Machine-learning estimates, not calculations

{"compound": "TiO2", "space_group": "P42/mnm", "system": "interstitial nickel diffusion, rutile, charge +4", "method": "surrogate r2SCAN", "migration energy [eV]": 1.66}
{"compound": "beta-Si3N4", "system": "complex formed by interstitial Be and interstitial vanadium", "method": "estimated DFT-HSE06", "binding energy (positive if they attract) (Be_i(+2) + vanadium_i(+1) → Be_i–vanadium_i(+3)) [eV]": -0.83}
{"compound": "zircon, ZrSiO4", "system": "Ca_Zr substitutional defect and As at a site normally held by Zr on neighbouring sites", "method": "ML-estimated HSE06", "fixed-charge binding energy (q = -5) [eV]": -1.71}
{"compound": "crystalline InGaZnO4, with Ga and Zn ordered in rows", "system": "single Ag atom replacing In next to Ga substituting for Zn", "method": "ML-estimated HSE06", "reaction energy gain for Ag_In(-2) + Ga_Zn(+1) → Ag_In–Ga_Zn(-1) [eV]": 0.71}
{"compound": "rutile SnO2", "space_group": "P42/mnm", "system": "Sn on the O sublattice as a nearest neighbour of Cr at an interstitial site", "method": "ML-HSE06", "remark": "shallow levels aren't counted", "ε(+6/+4) above the valence band maximum [eV]": 0.86}
{"compound": "cubic Y2O3", "system": "Ni_Y substitution next to the oxygen vacancy", "method": "ML-predicted HSE06", "binding energy (positive if they attract) (Ni_Y(-2) + v_O(0) → Ni_Y–v_O(-2)) [eV]": 1.07}
{"compound": "wurtzite GaN", "space_group": "P63mc", "system": "As occupying one N site adjacent to a single F atom replacing N", "method": "ML-estimated HSE06", "remark": "shallow levels aren't counted", "transition level for +2/0 relative to the VBM [eV]": 2.37}
{"compound": "rhombohedral LaAlO3", "space_group": "R-3c", "system": "nearest-neighbour pair of substitutional Hf on the Al site and Ca at a site normally held by La", "method": "ML-HSE06", "pair binding energy for a Fermi level at the conduction band's bottom [eV]": 0.27}